Within ML-r2SCAN with HSE06 band edges, Bi replacing Sn in Zn2SnO4 in Imma (at the chemical potential limit most favorable to the defect) (remark: further charges may be stable) is found to have a formation energy (E_F = E_g/2) of 1.28 eV.
Within ML-r2SCAN meta-GGA, BaGeSi3O9 in P-6c2 (remark: without LO-TO splitting) is found to have an ω_max(Γ) of 1138 1/cm.